Note: every value here is a machine-learned estimate of the named method's result; none was calculated or measured. Some random noise has been added.

Within the surrogate HSE06 approximation, the interstitial binding energy (relative to the existing neutral cluster and a distant neutral interstitial, positive if bound) for the Ti interstitial attached to a vacancy decorated with two S on adjacent substitutional sites in Ge takes the value 2.9 eV.
For reference, the surrogate HSE06 total cluster binding energy for a dopant-vacancy complex of composition Bi2B2V in silicon (remark: all defects neutral) is about 5.7 eV.
If surrogate HSE06 is used for the nearest-neighbour pair of one Y atom in place of a host Si atom and Ge on a host lattice site in Si, the resulting binding energy (energy released when two neutral defects form a neutral pair) is about -0.1 eV.
With exchange and correlation described by surrogate HSE06, the sequential binding energy (energy with which the preformed neutral cluster holds one further neutral interstitial) for the complex formed when Zn at an interstitial site joins a vacancy decorated with one C on adjacent substitutional sites in Ge is 5.0 eV.
The entry for substitutional La on the Ge site and an interstitial vanadium atom on neighbouring sites in SiGe, ordered as zinc blende (the real alloy is random) (remark: all defects neutral) records the surrogate HSE06 pair binding energy as 2.15 eV.
In the surrogate HSE06 description of the Sc_i defect added to a cluster of three N substituted next to a vacancy in silicon, the interstitial detachment energy (cost of moving the added interstitial far from the cluster, all species neutral) is 3.46 eV.
Surrogate HSE06 puts the total cluster binding energy for the vacancy-centred Se2V cluster in Si (remark: all defects neutral) at about 5.24 eV.
For the Al interstitial next to As on the Ge sublattice in Ge (Fd-3m), surrogate HSE06 gives the neutral-pair binding energy (positive when the pair is more stable than its separate neutral parts) as 0.40 eV.
For the binding energy (energy released when two neutral defects form a neutral pair) of the Mg-on-Si substitution directly beside an extra Al atom between lattice sites in silicon, surrogate HSE06 yields 2.5 eV.
With surrogate HSE06, the pair binding energy (neutral charge states, negative if unbound) for Li substituting for Ge in the first coordination shell of one Ga atom in place of a host Si atom in SiGe is 1.2 eV.
With exchange and correlation described by surrogate HSE06, the binding energy (energy released when two neutral defects form a neutral pair) for vanadium on a host lattice site as a nearest neighbour of one W atom in place of a host Si atom in silicon is 2.12 eV.
The binding energy (separated minus paired, all defects neutral) that surrogate HSE06 assigns to the nearest-neighbour configuration of the N interstitial and interstitial Pt in SiGe (F-43m) is 2.1 eV.
The total cluster binding energy for the Sb3BV cluster in Si (Fd-3m) (remark: all defects neutral), according to surrogate HSE06, is 5.64 eV.
